Cu1 O3 Sc9 Zn2 (R-3c) by ML-r2SCAN => G-modulus 62 GPa
Mo1 Si1 Zr1 (Pnma), (2 1 0) surface plane by ML-r2SCAN => surface energy γ 2.3 J m⁻²